Estimates from a network trained on simulations for possibly hypothetical materials (not simulated directly).

Q: What does ML-r2SCAN give for the (20-1) surface of Sr4PtN (C2/c)?
A: The surface energy per unit area is 0.45 J m⁻².

Task: estimate the ML-r2SCAN result for the (100) surface of Nd₂NCl₃ (Pbcn, No. 60).
Answer: surface energy per unit area 0.26 J m⁻²

Task: estimate the ML-r2SCAN result for the (310) surface of Ra₃Sr₃Si₁₂N₄O₂₄ (Cm, No. 8).
Answer: surface energy per unit area 1.25 J m⁻²

Task: estimate the ML-r2SCAN+rVV10 result for the (001) surface of Ti₃Nb₃Zn₃Pt₄ (P-42m, No. 111).
Answer: surface energy per unit area 2.41 J m⁻²

Q: What does ML-r2SCAN+rVV10 give for the (010) surface of Mg₂PbO₄ (Pbam, No. 55)?
A: The surface energy per unit area is 1.22 J m⁻².

Q: What does ML-r2SCAN give for the (01-18) surface of Nb₆Pd₇ (R-3m, No. 166)?
A: The surface energy per unit area is 2.12 J m⁻².

Task: estimate the ML-r2SCAN result for the (11-2) surface of Ni3Rh2 (C2/m).
Answer: surface energy per unit area 2.05 J m⁻²

Task: estimate the ML-r2SCAN result for the (001) surface of MgCoMnO₄ (P2/m, No. 10).
Answer: surface energy per unit area 0.92 J m⁻²

Task: estimate the ML-r2SCAN result for the (10-17) surface of 9R-BaIrO₃ (R-3m, No. 166).
Answer: surface energy per unit area 0.92 J m⁻²

Task: estimate the ML-r2SCAN+rVV10 result for the (001) surface of Mg₂Ru (I4/mmm, No. 139).
Answer: surface energy per unit area 0.68 J m⁻²

Q: What does ML-r2SCAN give for the (111) surface of NiCu₅Zn₆ (Cmmm, No. 65)?
A: The surface energy per unit area is 1.50 J m⁻².

Task: estimate the ML-r2SCAN result for the (0001) surface of Y₂ScNb₂Bi₁₀ (P6mm, No. 183).
Answer: surface energy per unit area 0.46 J m⁻²

Task: estimate the ML-r2SCAN result for the (021) surface of ZnY₂ (Cmcm, No. 63).
Answer: surface energy per unit area 1.13 J m⁻²

Task: estimate the ML-r2SCAN result for the (010) surface of BaMg₃Au₂ (Pmc2₁, No. 26).
Answer: surface energy per unit area 0.72 J m⁻²

Task: estimate the ML-r2SCAN result for the (103) surface of Ti₃TcRh₂ (P4/mmm, No. 123).
Answer: surface energy per unit area 2.34 J m⁻²

Task: estimate the ML-r2SCAN+rVV10 result for the (010) surface of TlHg₃Br₉ (Pmn2₁, No. 31).
Answer: surface energy per unit area 0.15 J m⁻²

Task: estimate the ML-r2SCAN result for the (110) surface of Y5Sc4Sn2Te6Se (F-43m).
Answer: surface energy per unit area 0.71 J m⁻²

Task: estimate the ML-r2SCAN result for the (40-1) surface of PdAu₂Ga₈ (C2/m, No. 12).
Answer: surface energy per unit area 0.68 J m⁻²

Q: What does ML-r2SCAN+rVV10 give for the (100) surface of Pd₂AlO₆ (Pbcn, No. 60)?
A: The surface energy per unit area is 1.55 J m⁻².

Q: What does ML-r2SCAN give for the (001) surface of CsNaTe (Pnma, No. 62)?
A: The surface energy per unit area is 0.25 J m⁻².

Q: What does ML-r2SCAN give for the (0001) surface of Ti5Os4 (P-3m1)?
A: The surface energy per unit area is 2.93 J m⁻².

Q: What does ML-r2SCAN give for the (201) surface of Y₃Ga₄Al₇ (C2/m, No. 12)?
A: The surface energy per unit area is 0.99 J m⁻².

Task: estimate the ML-r2SCAN result for the (101) surface of BiVO₄ (P2₁/c, No. 14).
Answer: surface energy per unit area 0.38 J m⁻²

Q: What does ML-r2SCAN give for the (102) surface of Zr₃Ru₂NbB₃ (Amm2, No. 38)?
A: The surface energy per unit area is 2.68 J m⁻².

Q: What does ML-r2SCAN give for the (114) surface of La2Ni4ZnSi3 (P-4m2)?
A: The surface energy per unit area is 1.36 J m⁻².

Task: estimate the ML-r2SCAN result for the (10-11) surface of Ni₃PdIn₄ (P-6m2, No. 187).
Answer: surface energy per unit area 1.24 J m⁻²

Task: estimate the ML-r2SCAN result for the (001) surface of Cu₂AlSnSe₄ (I-42m, No. 121).
Answer: surface energy per unit area 0.25 J m⁻²

Task: estimate the ML-r2SCAN result for the (0001) surface of YZr₂N₃ (P-3m1, No. 164).
Answer: surface energy per unit area 2.45 J m⁻²

Task: estimate the ML-r2SCAN+rVV10 result for the (010) surface of Mg₃Rh₂Pd₂CdBi₄ (Pm, No. 6).
Answer: surface energy per unit area 0.98 J m⁻²

Task: estimate the ML-r2SCAN result for the (01-12) surface of BiLa₃S₆ (R3, No. 146).
Answer: surface energy per unit area 0.51 J m⁻²

Task: estimate the ML-r2SCAN+rVV10 result for the (010) surface of Be₄BPS₄ (Pmn2₁, No. 31).
Answer: surface energy per unit area 0.76 J m⁻²

Q: What does ML-r2SCAN give for the (111) surface of Zr₃C₂ (Fddd, No. 70)?
A: The surface energy per unit area is 2.24 J m⁻².